formula	theory	remark	formation energy per atom [eV per atom]
GaSbSeS glass (atomic ratio Ga:Sb:Se:S = 15:28:25:32)	ML-r2SCAN+D3	a learned potential made the glass	-0.35
GeSeS glass (atomic ratio Ge:Se:S = 10:85:5)	ML-r2SCAN+D3	a learned potential made the glass	0.01
PdGeSiTeSe glass (atomic ratio Pd:Ge:Si:Te:Se = 10:22:15:41:12)	ML-r2SCAN+D3	a learned potential made the glass	-0.12
Si$_{23.4}$Sc$_{8.5}$Ti$_{5.2}$O$_{48.4}$N$_{14.5}$ glass	ML-r2SCAN meta-GGA	a learned potential made the glass	-2.62